* Si0.03125Ge0.96875/In0.5625Ga0.4375As0.375P0.625 heterojunction, pseudomorphic on GaAs(001): ML-HSE06+SOC (remark: this method failed a lab check) electron barrier from the first layer into the second -0.05 eV
* In0.5625Ga0.4375As/InP heterojunction, pseudomorphic on In0.125Ga0.875As(001): ML-HSE06+SOC (remark: this method failed a lab check) electron barrier from the first layer into the second 0.28 eV
* InAs/InAs0.375P0.625 heterojunction, pseudomorphic on InP(001): ML-HSE06+SOC (remark: this method failed a lab check) electron barrier from the first layer into the second 0.30 eV
* Si0.21875Ge0.78125/Si0.625Ge0.375 on GaAs(001): ML-HSE06+SOC (remark: this method failed a lab check) electron barrier from the first layer into the second -0.39 eV
* In0.0625Al0.9375Sb/InAs0.75Sb0.25 heterojunction, pseudomorphic on In0.125Al0.875Sb(001): ML-HSE06+SOC (remark: this method failed a lab check) electron barrier from the first layer into the second -1.42 eV
* In0.5625Al0.4375As/Zn0.6875Mg0.3125Se0.8125Te0.1875 on InAs(001): ML-HSE06+SOC (remark: this method failed a lab check) electron barrier from the first layer into the second 0.36 eV
* AlAs0.6875Sb0.3125/InP on GaAs(001): ML-HSE06+SOC (remark: this method failed a lab check) electron barrier from the first layer into the second -0.25 eV
* Al0.125Ga0.875As0.5P0.5/AlAs0.75P0.25 heterojunction, pseudomorphic on Ge(001): ML-HSE06+SOC (remark: this method failed a lab check) electron barrier from the first layer into the second -0.26 eV